Estimates from a network trained on simulations for possibly hypothetical materials (not calculations).

formula; theory; remark; result
amorphous Si61Ti21Ca18 oxynitride with 29% N; ML-r²SCAN; a learned potential made the glass; predicted band gap Eg including band-tail states 2.23 eV
amorphous Si56Al30La14 oxide; ML-HSE; a learned potential made the glass; predicted band gap Eg including band-tail states 5.66 eV
amorphous As10Ge8Sb6Te76; ML-HSE; a learned potential made the glass; predicted E_gap (excl. tail states) 1.21 eV
melt-quenched amorphous silicon tantalum magnesium oxynitride (Si0.63Ta0.22Mg0.15O1.354N0.404); ML-r²SCAN; a learned potential made the glass; predicted band gap Eg including band-tail states 2.78 eV